These calculated values have been blurred a little, so none is exact

ZnTe [F-43m], P on Te's site next to a vacancy of Zn by approximate HSE06 (remark: the host may rearrange around P_Te–v_Zn(+1); P_Te–v_Zn can rearrange into a lower defect) => ε(+1/-1) above the valence band maximum -0.15 eV
cuprite Cu2O, Mg atom occupying a Cu site paired with Zn replacing a Cu atom by approximate HSE06 (remark: the host may rearrange around Mg_Cu–Zn_Cu(0); the host may rearrange around Mg_Cu–Zn_Cu(-1); at or just beyond a band edge in HSE06) => ε(0/-1) − E_V 2.4 eV
wurtzite GaN [P63mc], complex of Be on the Ga site and In in place of one Ga atom by approximate HSE06 => 0/-1 level relative to the VBM 0.6 eV
monoclinic HfO2, substitutional N on the O site in the first coordination shell of the Si_Hf substitutional defect by approximate HSE06 => thermodynamic charge transition level (+2/-1) from the valence band 1.74 eV
w-AlN, complex of substitutional Zn on the Al sublattice and a V_Al vacancy by approximate HSE06 (remark: Zn_Al–v_Al can rearrange into a lower defect) => E(-1/-2) − E_VBM 2.36 eV
MgO [Fm-3m], nearest-neighbor pair of Na substituting for Mg and N in place of one O atom by approximate HSE06 => 0/-1 ionization level above the VBM 1.44 eV
fluorite CaF2, empty Ca lattice site directly beside the O-on-F substitution by approximate HSE06 (remark: O_F–v_Ca(+1) can rearrange into a lower defect; the host may rearrange around O_F–v_Ca(+1); O_F–v_Ca can rearrange into a lower defect) => transition level for +2/+1 relative to the VBM 0.91 eV
zinc-blende GaP [F-43m], O at a P site by approximate HSE06 => transition level above valence band (0/-1) 1.06 eV
monoclinic ZrO2 [P21/c], complex of Nb on the Zr site and substitutional Sr on the Zr sublattice by approximate HSE06 (remark: the host may rearrange around Nb_Zr–Sr_Zr(+1)) => thermodynamic charge transition level (+1/-1) from the valence band 1.19 eV
HfZrO4 [Pc], complex of La on the Zr site and Sr in place of one Hf atom, an ordered alloy by approximate HSE06 => ε(0/-1) − E_V 0.7 eV
bixbyite Y2O3, Hf on Y's site next to interstitial H by approximate HSE06 => position of the +2/0 level above the VBM 3 eV
α-quartz SiO2, magnesium on the silicon site next to interstitial sodium by approximate HSE06 (remark: the host may rearrange around Mg_Si–Na_i(+2); the host may rearrange around Mg_Si–Na_i(+1)) => E(+2/+1) − E_VBM 0.29 eV
wurtzite BeO, complex of fluorine at an oxygen site and fluorine on the oxygen site by approximate HSE06 => position of the 0/-2 level above the VBM 7.75 eV
HfSiO4 [I41/amd], H_i defect directly beside one Y atom in place of a host Hf atom by approximate HSE06 => transition level above valence band (0/-2) 5.04 eV
BN [F-43m], interstitial H by approximate HSE06 => 0/-1 thermodynamic level (from VBM) 3.95 eV
diamond-cubic Ge [Fd-3m], substitutional B on the Ge site next to one N atom in place of a host Ge atom by approximate HSE06 => ε(-1/-3) referenced to the valence band edge 0.5 eV
monoclinic Ga2O3, Sn on Ga's site next to Zn on Ga's site by approximate HSE06 => transition level above valence band (+2/+1) 0.37 eV
4H-SiC, Cl_C-Ti_Si complex by approximate HSE06 => energy of the +1/0 transition above the valence band top 2.81 eV
zinc-blende GaAs [F-43m], In in place of one Ga atom next to Si at an As site by approximate HSE06 (remark: In_Ga–Si_As(0) may not be converged) => location of ε(0/-1) above the valence band edge 0.34 eV
tetragonal SrTiO3, substitutional Fe on the Ti sublattice next to a vacant O site by approximate HSE06 (remark: sensitive to the host's soft mode; the perfect host can distort, which the reference lacks) => transition level above valence band (+3/+2) 0.56 eV
zinc-blende InP, S on the P site beside O replacing a P atom by approximate HSE06 (remark: the host may rearrange around O_P–S_P(0)) => transition level above valence band (+2/0) 1.02 eV
quartz-type GeO2, nitrogen at an oxygen site beside aluminum at a germanium site by approximate HSE06 => thermodynamic charge transition level (0/-1) from the valence band 3.19 eV
bixbyite In2O3, W_In substitution by approximate HSE06 (remark: at or just beyond a band edge in HSE06) => E(+3/+2) − E_VBM 2.63 eV
InGaZnO4 [P2/m], In vacancy directly beside H at an interstitial site, an ordered alloy by approximate HSE06 => -1/-2 charge-state transition energy above the VBM 0.89 eV